glassy Al2O3-ZrO2-TiO2 (43.5 mol% ZrO2 and 11.6 mol% TiO2, balance Al2O3)
functional: ML-DFT-r2SCAN
remark: a learned potential made the glass
low-frequency dielectric constant: 14.1

glassy Al2O3-doped WO3 (17 mol% Al2O3)
functional: ML-DFT-r2SCAN
remark: a learned potential made the glass
low-frequency dielectric constant: 8.1

glassy CaO/Ta2O5-doped Bi2O3 (18.2 mol% CaO and 4.5 mol% Ta2O5)
functional: ML-DFT-r2SCAN
remark: a learned potential made the glass
low-frequency dielectric constant: 24.6

amorphous Ti53Al34B13 oxynitride with 46% N
functional: ML-DFT-r2SCAN
remark: a learned potential made the glass
low-frequency dielectric constant: 20.1

glassy ZnO-GeO2-WO3 (22 mol% GeO2 and 17 mol% WO3, balance ZnO)
functional: ML-DFT-r2SCAN
remark: a learned potential made the glass
low-frequency dielectric constant: 11.7

glassy Se41Ge24Sb23Sn12
functional: ML-DFT-r2SCAN
remark: a learned potential made the glass
low-frequency dielectric constant: 31.5

amorphous Ta74Ti12Bi10Hf4 oxide
functional: ML-DFT-r2SCAN
remark: a learned potential made the glass
low-frequency dielectric constant: 21.0

glassy Se91Si9
functional: ML-DFT-r2SCAN
remark: a learned potential made the glass
low-frequency dielectric constant: 7.41